At the ML-r²SCAN level, Nb$_5$Ti$_5$Si$_2$Ge$_4$C$_3$ in #160 shows an ε″ (interband, 1.25 eV) of 30.